These calculated values have been blurred a little, so none is exact

At the approximate HSE06 level, F occupying one O site and the In_Hf substitutional defect side by side in monoclinic HfO2 shows a neutral binding energy of 6 eV.